Surrogate-model predictions

Task: estimate the ML-predicted r2SCAN+rVV10 result for C2/m TaTe2(20-1) on C2/m NbTe2(20-1).
Answer: ideal work of separation 0.4 J m⁻²

Q: What does ML-predicted r2SCAN+rVV10 give for P4_2/mnm Ti2N(210) on Cmcm NaAlF4(010) (remark: this method failed a lab check: work of separation)?
A: The ideal work of separation is 0.3 J m⁻².

Task: estimate the ML-predicted r2SCAN+rVV10 result for I4/mcm CuAl2(110) on Pmc21 ScAlN2(010) [wurtzite (10-10)] (remark: this method failed a lab check: work of separation).
Answer: ideal work of separation 2 J m⁻²

Q: What does ML-predicted r2SCAN+rVV10 give for P6_3/mmc Cr2AlC(0001) on R-3m Pt2Te3(0001)?
A: The ideal work of separation is 2.3 J m⁻².

Task: estimate the ML-predicted r2SCAN+rVV10 result for I4/mcm Hf2Si(211) on Cmcm HfSi2(021).
Answer: ideal work of separation 3.2 J m⁻²

Q: What does ML-predicted r2SCAN+rVV10 give for P2_1/m Pt6Si5(001) on I4/mcm Zr2Si(211)?
A: The ideal work of separation is 3.6 J m⁻².

Q: What does ML-predicted r2SCAN+rVV10 give for F-43m ScPtSb(110) on Pnma SnS(100)?
A: The ideal work of separation is 1 J m⁻².

Q: What does ML-predicted r2SCAN+rVV10 give for Pm-3m TiIr3(110) on P6_3/mmc NiSb(10-11)?
A: The ideal work of separation is 3.8 J m⁻².

Q: What does ML-predicted r2SCAN+rVV10 give for Pm-3m ScPd3(110) on Pm-3m YPd3(100)?
A: The ideal work of separation is 3.6 J m⁻².

Q: What does ML-predicted r2SCAN+rVV10 give for Pm-3m Ni3Si(110) on P6_3mc ZnO(10-10) (remark: this method failed a lab check: work of separation)?
A: The ideal work of separation is 2.2 J m⁻².

Task: estimate the ML-predicted r2SCAN+rVV10 result for C222_1 Y3TaO7(110) on Pnma GaO2H(100).
Answer: ideal work of separation 1.2 J m⁻²

Task: estimate the ML-predicted r2SCAN+rVV10 result for Pm-3m MgPd(110) on Fdd2 Ba3P4(100) (remark: this method failed a lab check: work of separation).
Answer: ideal work of separation 1.4 J m⁻²